A fitted model's guesses for real and hypothetical materials (not first-principles results):

crystal & functional & remark & separation work [J/m²] \\
\hline
stack of two La$_5$P$_2$S$_4$ monolayers & ML-r²SCAN+rVV10 & this method failed a lab check & 0.315 \\
stack of two Bi$_4$S$_3$Se$_3$ monolayers & ML-r²SCAN+rVV10 & this method failed a lab check & 0.286 \\
stack of two WSe$_2$ monolayers & ML-r²SCAN+rVV10 & this method failed a lab check & 0.350 \\
stack of two NbReTe$_4$ monolayers & ML-r²SCAN+rVV10 & this method failed a lab check & 0.347 \\
bilayer Zr5Sb2S4 & ML-r²SCAN+rVV10 & this method failed a lab check & 0.398 \\
stack of two VCa(CaH)$_2$ monolayers & ML-r²SCAN+rVV10 & this method failed a lab check & 0.366 \\
bilayer TiOBr & ML-r²SCAN+rVV10 & this method failed a lab check & 0.232 \\
bilayer NbCl2Te2 & ML-r²SCAN+rVV10 & this method failed a lab check & 0.253 \\
stack of two InSb$_2$Se$_4$Cl monolayers & ML-r²SCAN+rVV10 & this method failed a lab check & 0.332 \\
stack of two Sn$_2$PdTe$_2$ monolayers & ML-r²SCAN+rVV10 & this method failed a lab check & 0.462 \\
bilayer LiNH3Cl & ML-r²SCAN+rVV10 & this method failed a lab check & 0.358 \\
stack of two ZrSiTe$_3$ monolayers & ML-r²SCAN+rVV10 & this method failed a lab check & 0.305 \\